Machine-learning estimates, not calculations

| Compound | Functional | Remark | Interfacial work of separation [J/m^2] |
|---|---|---|---|
| film of Re (0001) on BeAl2O4 (100) | surrogate r2SCAN+rVV10 | this method failed a lab check: a work of adhesion's change between two substrates | 1.62 |
| Fm-3m Cu(111) on I-42d SiO2(101) | surrogate r2SCAN+rVV10 | this method failed a lab check: work of separation | 1.73 |